# A fitted model's guesses for materials that may not exist

amorphous Si₃₀.₅Sc₆.₆Al₁.₅O₃₈.₁N₂₃.₃ was studied in an ML model of a learned potential, where its density (d) equals 2.81 g/cc.